Estimated by a model fitted to DFT

orthorhombic barium zinc oxysulfide (110) covered by hexagonal Mo$_2$GaC(10-10) by ML-estimated r²SCAN+rVV10 (remark: this method failed a lab check: work of separation) => work of separation 1.54 J/m²
tetragonal barium tritelluride (001) covered by tetragonal zirconium silicon sulfide (001) by ML-estimated r²SCAN+rVV10 (remark: this method failed a lab check: work of separation) => work of separation 0.29 J/m²
orthorhombic Pd$_3$S(001) covered by cubic niobium-germanium(110) by ML-estimated r²SCAN+rVV10 => work of separation 4.94 J/m²
Pm-3m PrCd(100) on P63/mcm Zr5Al3C(10-10) by ML-estimated r²SCAN+rVV10 => work of separation 2.36 J/m²
orthorhombic gadolinium scandate (100) covered by cubic indium antimonide (110) by ML-estimated r²SCAN+rVV10 => work of separation 0.57 J/m²
hexagonal CaIn$_2$P$_2$(0001) covered by orthorhombic Zr$_2$Se(100) by ML-estimated r²SCAN+rVV10 (remark: this method failed a lab check: work of separation) => work of separation 1.55 J/m²
monoclinic strontium pyroborate (100) covered by hexagonal niobium diselenide (0001) by ML-estimated r²SCAN+rVV10 (remark: this method failed a lab check: work of separation) => work of separation 0.44 J/m²
tetragonal magnesium hydride (110) covered by cubic lanthanum monoselenide (100) by ML-estimated r²SCAN+rVV10 (remark: this method failed a lab check: work of separation) => work of separation 0.91 J/m²
orthorhombic osmium diphosphide (101) covered by cubic cadmium sulfide (100) by ML-estimated r²SCAN+rVV10 => work of separation 1.59 J/m²
P63/mmc NbSe2(0001) on Pnma Pt2Ge3(100) by ML-estimated r²SCAN+rVV10 => work of separation 1.66 J/m²
monoclinic tantalum diantimonide (001) covered by α-Tl(10-10) by ML-estimated r²SCAN+rVV10 => work of separation 1.51 J/m²
orthorhombic platinum digermanide (101) covered by orthorhombic V$_6$Si$_5$(011) by ML-estimated r²SCAN+rVV10 => work of separation 2.54 J/m²
P6/mmm Li3N(11-20) on Cmc21 Ge2ON2(110) by ML-estimated r²SCAN+rVV10 => work of separation 2.78 J/m²
palmierite-type Ba$_3$P$_2$O$_8$(01-15) covered by hexagonal niobium gallium carbide (0001) by ML-estimated r²SCAN+rVV10 (remark: this method failed a lab check: work of separation) => work of separation 1.32 J/m²
rosiaite-type lead metaantimonate (11-20) covered by CaF2-type nickel disilicide (110) by ML-estimated r²SCAN+rVV10 (remark: this method failed a lab check: work of separation) => work of separation 2.23 J/m²
Im-3m Nb(110) on Pnma SrRuO3(010) by ML-estimated r²SCAN+rVV10 => work of separation 5.42 J/m²